Calculated results with some random noise added

approximate HSE06 run on monoclinic HfO2, one H atom in an interstitial position directly beside N substituting for O (remark: the host may rearrange around N_O–H_i(+6); N_O–H_i(+6) may not be converged; N_O(+5) may not be converged) finished: binding energy associated with N_O(+5) + H_i(+1) → N_O–H_i(+6) = -0.59 eV